Learned estimates of DFT results for possibly hypothetical materials (not simulated directly):

monoclinic O2ScSeY (P2_1, #4) by ML-DFT (r2SCAN) -> electron polaron mass 2.22 m_e
cubic ClF18Ge2Nb3 (P2_13, #198) by ML-r²SCAN+rVV10 and r²SCAN -> electron polaron mass 14.0 m_e
trigonal Mo2O8Si (P-3m1, #164) by ML-r²SCAN+rVV10 and r²SCAN -> electron polaron mass 4.6 m_e
monoclinic Ba2CaS9Sr6 (C2/c, #15) by ML-r²SCAN+rVV10 and r²SCAN -> electron polaron mass 0.69 m_e
rhombohedral ordered Ba0.5Ca0.5Te0.5Se0.5 (R3m, #160) by ML-r²SCAN+rVV10 and r²SCAN -> electron polaron mass 0.55 m_e
orthorhombic Ag2GeHgS4 (Pna2_1, #33) by ML-DFT (r2SCAN) -> electron polaron mass 0.155 m_e
trigonal HfW2O8 (hafnium tungstate) (P-3m1, #164) by ML-r²SCAN+rVV10 and r²SCAN -> electron polaron mass 1.70 m_e
monoclinic As2BaGa3OS3 (C2/m, #12) by ML-DFT (r2SCAN) -> electron polaron mass 0.58 m_e
triclinic GaS2 (P-1, #2) by ML-r²SCAN+rVV10 and r²SCAN -> electron polaron mass 0.52 m_e
orthorhombic GeLuO4Rb (Pnma, #62) by ML-DFT (r2SCAN) -> electron polaron mass 0.67 m_e
Ca10Nb3C3O20F7 (P-1) by ML-DFT (r2SCAN) -> electron polaron mass 14.0 m_e
monoclinic HgNd2O4 (C2/m, #12) by ML-DFT (r2SCAN) -> electron polaron mass 2.12 m_e